Machine-learning estimates (not simulated directly).

Crystal  Space group  Theory  C12 [GPa]
BaNb₂Fe₁₅As₉  Cmmm  ML-r²SCAN  67
Ga₄Co₁₅Re₃Ir₁₀  Cmmm  ML-r²SCAN  179